These calculated values have been blurred a little, so none is exact

approximate HSE06 hybrid DFT gives Zr migration by the vacancy mechanism in TiO2 (P42/mnm) (rutile, on Ti's site, paired with a vacancy of Ti, charge -4) a migration barrier (along [0 0 1]) of 2.2 eV. approximate HSE06 hybrid DFT gives Ge interstitial migration in rutile SnO2 (P42/mnm) (q = +4) a migration barrier (along [0 0 1]) of 0.46 eV. approximate HSE06 hybrid DFT predicts that Be migration by the interstitial mechanism in AlAs (F-43m) (zinc-blende, charge +2) has a migration barrier (in all three dimensions) of 0.24 eV. approximate r2SCAN meta-GGA predicts that Fe interstitial migration in hexagonal BN (P63/mmc) (q = 0, unpaired electrons: 2) has a migration barrier (within the (0 0 1) plane) of 1.14 eV. approximate r2SCAN meta-GGA gives Re migration by the vacancy mechanism in Au (Fm-3m) (fcc, on Au's site, paired with a vacancy of Au) a migration barrier (in all three dimensions) of 1.31 eV. approximate r2SCAN meta-GGA predicts that S migration by the interstitial mechanism in Si (Fd-3m) (diamond-cubic, charge 0) has a migration barrier (in all three dimensions) of 1.54 eV. approximate r2SCAN meta-GGA gives Si migration by the vacancy mechanism in CdTe (F-43m) (zinc-blende, on Cd's site, paired with a vacancy of Cd, charge 0) a migration barrier (in all three dimensions) of 2.16 eV. approximate HSE06 hybrid DFT gives Al interstitial migration in monoclinic ZrO2 (P21/c) (q = +3) a migration barrier (within the (1 0 0) plane) of 2.08 eV. approximate r2SCAN meta-GGA predicts that Na interstitial migration in wurtzite GaN (P63mc) (q = +1) has a migration barrier (along [0 0 1]) of 2.98 eV. approximate r2SCAN meta-GGA gives As migration by the interstitial mechanism in GeO2 (P3121) (α-quartz, charge +3) a migration barrier (along [0 1 0]) of 0.99 eV. approximate r2SCAN meta-GGA predicts that H interstitial migration in bcc Ta (Im-3m) has a migration barrier (in all three dimensions) of 0.4 eV. approximate r2SCAN meta-GGA predicts that N migration by the interstitial mechanism in Al2O3 (C2/m) (θ-phase, charge -3) has a migration barrier (along [0 1 0]) of 2 eV. approximate r2SCAN meta-GGA predicts that N interstitial migration in hcp Ru (P63/mmc) has a migration barrier (along [0 0 1]) of 1.09 eV.